Source of all values: a machine-learned model estimating the named method's output, not calculations or measurements. Some random noise has been added.

In the ML-predicted HSE06 description of the nearest-neighbour configuration of one Sn atom in place of a host Ge atom and substitutional Zn in Ge, the binding energy (neutral pair relative to its separate neutral parts, positive if bound) is about 0.1 eV.
According to ML-predicted HSE06, the neutral-state binding energy for interstitial Li and a single Hf atom replacing Si side by side in Si (Fd-3m) equals 0.4 eV.
We report the ML-predicted HSE06 defect-pair binding energy (all species neutral, positive for attraction) for a complex of a single In atom replacing Si and a single Br atom replacing Si at nearest-neighbour separation in Si (Fd-3m) as 2.21 eV.
In ML-predicted HSE06, the interstitial trapping energy (energy before capture minus energy after, neutral charge states throughout) associated with silicon containing one Cl atom in an interstitial position attached to the Zn3V cluster is about 5.0 eV.
The neutral binding energy (referenced to the two isolated neutral defects, positive if pairing is favoured) obtained with ML-predicted HSE06 for the first-neighbour pair formed by interstitial Co and Cu occupying one Si site in Si is about 1.6 eV.
Turning to one Li atom in an interstitial position adjacent to C on the Ge sublattice in SiGe, ordered as zinc blende (the real alloy is random), the ML-predicted HSE06 neutral-state binding energy amounts to 0.41 eV.
